Learned estimates of DFT results (not calculations).

Ba2 Ir1 Mo3 O3 Yb1 in R3 by ML-r²SCAN => estimated energy gap 0.00 eV
C2 Cr3 Ga2 V1 in P3m1 by ML-r²SCAN => estimated energy gap 0.00 eV
Bi2 Te4 Tl1 in R-3m by ML-r2SCAN+rVV10 => estimated energy gap 0.00 eV
Fe1 Ir1 Y2 Zn1 in Imm2 by ML-r²SCAN => estimated energy gap 0.00 eV
Co5 In1 Si2 Y2 in Pm by ML-r²SCAN => estimated energy gap 0.00 eV
Au1 Pd2 Ta1 in P4/mmm by ML-r²SCAN => estimated energy gap 0.00 eV
Ba1 Ga2 Pt8 Si4 in I41/amd by ML-r²SCAN => estimated energy gap 0.00 eV
K2NaAlGeS8 in P-1 by ML-r2SCANh => estimated energy gap 3.40 eV
Ba2 I6 O1 Ru1 in Cc by ML-r²SCAN => estimated energy gap 0.60 eV
La3 S8 Y5 in R-3m by ML-r²SCAN => estimated energy gap 0.00 eV
As1 Au1 K2 Mg1 in P63/mmc by ML-r²SCAN => estimated energy gap 0.57 eV
I8 K2 Sr3 in C2/m by ML-r2SCAN+rVV10 => estimated energy gap 4.59 eV